Calculated results with some random noise added

zinc-blende GaAs (F-43m), O on As's site next to Se on As's site by approximate HSE06 => binding energy (positive if they attract) (O_As(+1) + Se_As(+1) → O_As–Se_As(+2)) -0.19 eV
cubic BN, Si on B's site next to a vacancy of N by approximate HSE06 (remark: v_N can rearrange into a lower defect) => charge-neutral pair binding energy 5.78 eV
zinc-blende CdTe, vacancy of Te next to a vacancy of Te by approximate HSE06 => complex binding energy with E_F at the valence band's top -1.02 eV
alpha-quartz SiO2 (P3221), As_Si-O_i pair by approximate HSE06 (remark: the host may rearrange around As_Si–O_i(-3); As_Si–O_i(-3) may not be converged) => pair binding energy for a Fermi level at the conduction band's bottom -0.67 eV
zinc-blende ZnSe, Li_Zn-H_i pair by approximate HSE06 => binding energy for all-neutral constituents 2.95 eV
ferroelectric orthorhombic HfO2, complex of strontium at a hafnium site and zirconium at a hafnium site by approximate HSE06 (remark: the host may rearrange around Sr_Hf–Zr_Hf(+2); the host may rearrange around Sr_Hf(+2)) => pair binding energy (Sr_Hf(+2) + Zr_Hf(0) → Sr_Hf–Zr_Hf(+2)) 0.33 eV
diamond cubic Si (Fd-3m), complex of Au in place of one Si atom and a Mn atom at an interstitial site by approximate HSE06 => binding energy (attraction positive) for Au_Si(-1) + Mn_i(0) → Au_Si–Mn_i(-1) 2.31 eV
crystalline InGaZnO4, with Ga and Zn ordered in rows, single W atom replacing In and N on the O sublattice side by side by approximate HSE06 (remark: N_O–W_In(+7) has rearranged away from the named sites; N_O–W_In(+7) may not be converged; N_O(+4) may not be converged; W_In(+3) may not be converged) => complex binding energy for total charge +7 -2.37 eV